Properties predicted by machine learning for known or invented materials (not simulated directly).

MgInAlF₆ (P312, No. 149) (at T = 300 K) was studied in ML-r²SCAN, where its monoisotopic lattice thermal conductivity equals 1.42 W m⁻¹ K⁻¹.
The point defect Te_Sm in NaSmTe₂ (R3̄m, No. 166) was studied in ML-HSE06 (remark: further charges may be stable; 4f levels left out), where its (+1/0) thermodynamic transition level above the valence band edge equals 0.69 eV.
Within ML-r²SCAN+rVV10 with HSE06 band edges, hexagonal LiO (112̄0) covered by cubic CuCl (110) is found to have a valence band step from LiO to CuCl of 1.65 eV.
amorphous Ga₀.₃₁As₀.₂₄Se₀.₄₅ was studied in an ML model of a learned potential, where its dens. equals 4.56 g/cm³.
the Al₀.₁₂₅In₀.₈₇₅As–InSb heterointerface, strained to InAs (001) was studied in ML-HSE06+SOC (remark: this method failed a lab check), where its conduction band step from In₀.₈₇₅Al₀.₁₂₅As to InSb equals 0.60 eV.
Within ML-r²SCAN, MnAu6Zn (P21/m) is found to have an E_f of -0.16 eV atom⁻¹.
Sr2Ti(ONa)8 (P21/c) was studied in ML-r²SCAN, where its static relative permittivity equals 8.4.
an amorphous SiO₂/HfO₂ stack with an oxide layer whose cations are 75% vanadium and 25% europium was studied in ML-r²SCAN (remark: a learned potential made the glass; this method failed a lab check; the HfO2 is largely crystalline), where its shift in threshold voltage equals -0.255 V.